Estimates for ideal, clean interfaces

P6/mmm NbB2(10-11) on C2/m TaAs2(20-1) was studied in ML-r2SCAN+rVV10, where its W<sub>sep</sub> equals 1.9 J m⁻².